According to ML-r2SCAN, Ag4Pd9O3 (C222) has an estimated band-gap energy of 0.00 eV.
According to ML-r2SCAN, ZnPd2RhAu7 (P21/m) has an estimated band-gap energy of 0.00 eV.
At the ML-r2SCAN level, CaYGa (P4/nmm) shows an estimated band-gap energy of 0.00 eV.
At the ML-r²SCAN+rVV10 level, ordered Li0.2Cs0.8F (P-1) shows an estimated band-gap energy of 6.23 eV.
According to ML-r²SCAN+rVV10, Ba8Si3N2Cl3 (P21/m) has an estimated band-gap energy of 0.00 eV.
According to ML-r2SCAN, HfGa6Al2 (P2_1/c) has an estimated band-gap energy of 0.00 eV.
At the ML-r2SCAN level, SrYPt2As2 (P6_3/mmc) shows an estimated band-gap energy of 0.00 eV.
According to ML-r2SCAN, TlCrGeS3 (R3m) has an estimated band-gap energy of 0.61 eV.
According to ML-r2SCAN, Mn4RhS8 (R3m) has an estimated band-gap energy of 0.00 eV.
At the ML-r2SCAN level, Mg6Ti3Al3Ga2Mo (P4mm) shows an estimated band-gap energy of 0.00 eV.
According to ML-r²SCAN+rVV10, Ca5Te7 (C2/m) has an estimated band-gap energy of 0.27 eV.
According to ML-r²SCAN+rVV10, Rh2NiTe2 (Pnma) has an estimated band-gap energy of 0.00 eV.
According to ML-r²SCAN+rVV10, ordered Rb0.375K0.625Cl (R-3m) has an estimated band-gap energy of 5.69 eV.
At the ML-r²SCAN+rVV10 level, SrLaLiTe2Se (Cmcm) shows an estimated band-gap energy of 1.55 eV.
At the ML-r²SCAN+rVV10 level, Na13Ag2P5 (P6_3/mmc) shows an estimated band-gap energy of 0.73 eV.
According to ML-r2SCAN, YVGaMoC (C2/m) has an estimated band-gap energy of 0.00 eV.
At the ML-r²SCAN+rVV10 level, RbAs4In4 (P4_2/nmc) shows an estimated band-gap energy of 0.00 eV.
At the ML-r2SCAN level, YRhGa3Sn (I4/mmm) shows an estimated band-gap energy of 0.00 eV.
At the ML-r2SCAN level, CoNi3H8 (Pmn21) shows an estimated band-gap energy of 0.00 eV.
At the ML-r2SCAN level, Sc2Ru3Zn (R-3m) shows an estimated band-gap energy of 0.00 eV.
According to ML-r²SCAN+U, CrInFe2Mo3Pd2O16 (P-1) has an estimated band-gap energy of 1.03 eV.
At the ML-r2SCAN level, LaZrZn2Ga2Pd2 (P-3m1) shows an estimated band-gap energy of 0.00 eV.
At the ML-r2SCAN level, Na7Ag (Fmmm) shows an estimated band-gap energy of 0.00 eV.
At the ML-r²SCAN+rVV10 level, Ba8MgN2 (C2/m) shows an estimated band-gap energy of 0.00 eV.